Surrogate-model predictions

formula	symmetry	case	method	result
zinc-blende InP	F-43m	complex of Ge replacing an In atom and Se on the P site	ML-estimated HSE06	binding energy (positive if they attract) (Ge_In(+1) + Se_P(+1) + 2 e⁻ → Ge_In–Se_P(0)) -0.37 eV
HfZrO4	Pc	Cd_Hf-Mg_Hf complex, an ordered alloy	ML-estimated HSE06	pair binding energy (Cd_Hf(-1) + Mg_Hf(-1) → Cd_Hf–Mg_Hf(-2)) 0.83 eV